formula & space group & method & zero-point vibrational energy (ZPVE) [meV/atom] \\
\hline
CsSb$_3$O$_8$ & P2$_1$/m & ML-r2SCAN meta-GGA & 69.7 \\
Pt$_3$Ga$_2$Cu$_2$S & P$\bar{1}$ & ML-r²SCAN+rVV10 & 28.2 \\
MgLiCaSe$_3$ & P2$_1$/m & ML-r2SCAN meta-GGA & 30.9 \\
Rb2NbF7 & C2/c & ML-r2SCAN meta-GGA & 46.2 \\
Ti$_2$Mg$_4$Pu$_2$Se$_4$O$_{19}$ & P2$_1$/c & ML-r2SCAN meta-GGA & 68.4 \\
Mg$_2$Se$_3$S$_8$ & C2/c & ML-r2SCAN meta-GGA & 39.0 \\
AgKAsHF$_6$ & I4/mmm & ML-r2SCAN meta-GGA & 63.3 \\
ScAsP$_4$ & C2/c & ML-r2SCAN meta-GGA & 47.7 \\
TlCr3(SO4)2(OH)6 & R-3m & ML-r²SCAN+U & 139 \\
ZrTaP$_3$O$_{12}$ & R3c & ML-r2SCAN meta-GGA & 94 \\
GaRbTe$_2$ & C2/c & ML-r²SCAN+rVV10 & 19.1 \\
Sn$_8$Al$_{15}$Ti$_3$Ta$_4$ & P4/mmm & ML-r2SCAN meta-GGA & 36.6 \\
CaGe(AsO4)2 & I-4m2 & ML-r2SCAN meta-GGA & 77 \\
AlLi$_2$CaF$_8$ & P2/m & ML-r2SCAN meta-GGA & 55.8 \\
lithium sulfate & Cmcm & ML-r2SCAN meta-GGA & 92 \\
InPt$_2$Rh$_2$ & C2/c & ML-r2SCAN meta-GGA & 24.8 \\
Cr$_4$BaTe$_7$ & P2$_1$/c & ML-r2SCAN meta-GGA & 23.9 \\
MnPt$_2$TiO$_6$ & R3 & ML-r²SCAN+U & 66.2 \\
Ag$_2$TlS$_2$ & Imma & ML-r2SCAN meta-GGA & 21.9 \\
CsNaH6PbO6 & R-3 & ML-r2SCAN meta-GGA & 154 \\
La2MnS4 & I-42d & ML-r2SCAN meta-GGA & 32.4 \\
Ba$_3$P$_3$O$_{10}$Cl & Pca2$_1$ & ML-r2SCAN meta-GGA & 80 \\
Hg$_2$CaH$_6$N$_3$Cl$_3$ & Ama2 & ML-r²SCAN+rVV10 & 157 \\
Ra2ZrPd2S7 & P42nm & ML-r²SCAN+rVV10 & 33.4 \\